Y5Ti3Al3Rh9Au9 (C2/m) / ML-r²SCAN / cohesive energy 5.11 eV/atom